Machine-learning estimates, not calculations

the tetragonal tetrapalladium sulfide (110)/trigonal erbium oxyselenide (011̄1) interface was studied in estimated r²SCAN+rVV10 (remark: this method failed a lab check: work of separation), where its work of separation W_sep equals 1.45 J/m2. the α-W(110)/orthorhombic La₃TaO₇(001) interface was studied in estimated r²SCAN+rVV10 (remark: this method failed a lab check: work of separation), where its work of separation W_sep equals 1.76 J/m2. the cubic titanium nitride (100)/β′-NbRu(110) interface was studied in estimated r²SCAN+rVV10, where its work of separation W_sep equals 3.11 J/m2. the orthorhombic indium phosphate (011)/orthorhombic barium carbonate (101) interface was studied in estimated r²SCAN+rVV10, where its work of separation W_sep equals 1.25 J/m2. the cubic rhodium silicide (110)/cubic YPo(100) interface was studied in estimated r²SCAN+rVV10, where its work of separation W_sep equals 2.07 J/m2. the cubic LaPd₃(100)/cubic MgRh₂O₄(100) interface was studied in estimated r²SCAN+rVV10 (remark: this method failed a lab check: work of separation), where its work of separation W_sep equals 4.1 J/m2. the orthorhombic chrome carbide (100)/L12 NbIr₃(100) interface was studied in estimated r²SCAN+rVV10, where its work of separation W_sep equals 5.75 J/m2. Fm-3m CdF2(110) on P63/mmc BaAgP(10-10) was studied in estimated r²SCAN+rVV10, where its work of separation W_sep equals 1.06 J/m2. Cd(0001) on Mo-ended Mo2B(001) (CuAl2 structure) was studied in estimated r²SCAN+rVV10 (remark: this method has passed no lab check, and failed one on pairs that react), where its work of separation W_sep equals 2.66 J/m2. Within estimated r²SCAN+rVV10, paratellurite-type tellurium dioxide (101) covered by osmium(0001) (remark: this method failed a lab check: a work of adhesion's change between two substrates) is found to have a work of separation W_sep of 1.13 J/m2. Within estimated r²SCAN+rVV10, the hexagonal tungsten carbide (101̄0)/cubic aluminum arsenide (110) interface (remark: this method failed a lab check: work of separation) is found to have a work of separation W_sep of 1.93 J/m2. Rh(111) on YF3(001) (β-YF3 structure) was studied in estimated r²SCAN+rVV10 (remark: this method failed a lab check: a work of adhesion's change between two substrates), where its work of separation W_sep equals 0.78 J/m2. W-terminated tungsten carbide-type tungsten carbide (0001) covered by beryllium(0001) was studied in estimated r²SCAN+rVV10 (remark: this method has passed no lab check, and failed one on pairs that react), where its work of separation W_sep equals 4.58 J/m2. the Cu3Au-type PaIr₃(110)/rhombohedral RbYS₂(101̄4) interface was studied in estimated r²SCAN+rVV10 (remark: this method failed a lab check: work of separation), where its work of separation W_sep equals 1.85 J/m2. the rhombohedral nickel carbide (101̄4)/trirutile magnesium antimonate (001) interface was studied in estimated r²SCAN+rVV10 (remark: this method failed a lab check: work of separation), where its work of separation W_sep equals 2.94 J/m2. Within estimated r²SCAN+rVV10, the hexagonal NdGa₂(0001)/hexagonal rhenium(0001) interface is found to have a work of separation W_sep of 3.61 J/m2.